Estimated by a model fitted to DFT

According to ML-predicted HSE06, the Ta_Hf-Na_i pair in ferroelectric orthorhombic HfO2 has a binding energy (positive if they attract) (between neutral defects) of 1.03 eV.

At the estimated HSE06 level, O on C's site next to interstitial Cu in 4H-SiC shows a pair binding energy at total charge 0 of 1.71 eV.

At the ML-predicted HSE06 level, the P_Si-Cu_i pair in silicon (remark: shallow levels aren't counted) shows a transition level above valence band (+2/+1) of 0.53 eV.

At the ML-predicted hybrid DFT (HSE06) level, an As atom occupying an O lattice site paired with the vanadium interstitial in sapphire (Al₂O₃) (remark: shallow levels aren't counted) shows a (+3/+2) triple donor level above the valence band of 1.79 eV.